Rough figures, taken from calculations and perturbed at random

With approximate HSE06, we obtain for Si on the Ga sublattice and the O_i defect on neighbouring sites in crystalline InGaZnO4, with Ga and Zn ordered in rows a binding energy of the +2 complex of -0.4 eV. With approximate HSE06, we obtain for Na at a site normally held by Zn paired with a vacancy left by a missing Zn atom at nearest-neighbour distance in wurtzite ZnO (remark: a level of Na_Zn may be missing) a binding energy (positive if they attract) (Na_Zn(-1) + v_Zn(-1) → Na_Zn–v_Zn(-2)) of -0.18 eV. Calculations on the 1NN complex of Si occupying one C site with a single Ga atom replacing Si in 4H-SiC with approximate HSE06 (remark: Ga_Si–Si_C(+1) can rearrange into a lower defect; Ga_Si–Si_C can rearrange into a lower defect) yield a stabilization energy of the pair in Ga_Si(0) + Si_C(+1) → Ga_Si–Si_C(+1) of 1.84 eV. Calculations on a nearest-neighbor pair of interstitial O and a Zr atom occupying a Hf site in polar orthorhombic HfO2 with approximate HSE06 yield a defect-pair binding energy for Zr_Hf(0) + O_i(-2) → Zr_Hf–O_i(-2) of -0.34 eV.